# A fitted model's guesses for possibly hypothetical materials

## cubic ZrNiAs in F4̄3m, neutral arsenic vacancy defect
ML-r2SCAN results
net magnetic moment of the vacancy supercell relative to the pristine supercell: 0.001 μ_B

## ZrSnW3N6 in P-3, neutral N vacancy
ML-r2SCAN+rVV10 results
net magnetic moment of the vacancy supercell relative to the pristine supercell: 0.006 μ_B

## LuV2N3 in C2/m, neutral N vacancy
ML-r2SCAN results
net magnetic moment of the vacancy supercell relative to the pristine supercell: 0.357 μ_B

## orthorhombic GdTiNbO₆ in Pna2₁, neutral oxygen vacancy defect
ML-r2SCAN+U results
net magnetic moment of the vacancy supercell relative to the pristine supercell: 0.008 μ_B